Zr<sub>4</sub>OCl [P-3m1] by ML-r2SCAN -> shear modulus 39.2 GPa
V<sub>11</sub>Ga [Immm] by ML-r2SCAN -> shear modulus 47.8 GPa
BaSrMgZn [Amm2] by ML-r2SCAN -> shear modulus 8.5 GPa
Cr5C3 [I4/mcm] by ML-r2SCAN -> shear modulus 164 GPa
Hf<sub>2</sub>Pt<sub>3</sub>Zn [P-3m1] by ML-r2SCAN -> shear modulus 28.9 GPa
Mo<sub>7</sub>C<sub>2</sub> [Cmc2<sub>1</sub>] by ML-r2SCAN -> shear modulus 117 GPa
ordered PtSe<sub>0.25</sub>S<sub>0.75</sub> [I-42m] by ML-r2SCAN -> shear modulus 31.2 GPa
Hf<sub>15</sub>Ti<sub>2</sub>Be<sub>17</sub>Ga<sub>6</sub>Ru<sub>18</sub> [Pm] by ML-r2SCAN -> shear modulus 97 GPa